Values estimated by a neural network for materials that may not exist (not calculations).

We ran ML-DFT-r2SCAN on ScMnAl₂ (space group Amm2) and found that its Im ε_inter at ħω = 3 eV is 12. We ran ML-DFT-r2SCAN on Ta₆TlC₄ (space group Cmcm) and found that its Im ε_inter at ħω = 3 eV is 15. When ThWGe₂ (space group Pnma) is calculated with ML-DFT-r2SCAN, the Im ε_inter at ħω = 3 eV is 17. When Ba3Pt7Cu2 (space group Amm2) is calculated with ML-DFT-r2SCAN, the Im ε_inter at ħω = 3 eV is 13. We ran ML-r²SCAN+rVV10 on Nb₆Ag₃TeSe₂S₁₂ (space group Cmcm) and found that its Im ε_inter at ħω = 3 eV is 10. When Ru₃Ta₃Ga₂ (space group R32) is calculated with ML-DFT-r2SCAN, the Im ε_inter at ħω = 3 eV is 26. When Rh₃O₂ (space group R32) is calculated with ML-DFT-r2SCAN, the Im ε_inter at ħω = 3 eV is 12. When La₂IrGaAg (space group P4/nmm) is calculated with ML-DFT-r2SCAN, the Im ε_inter at ħω = 3 eV is 11.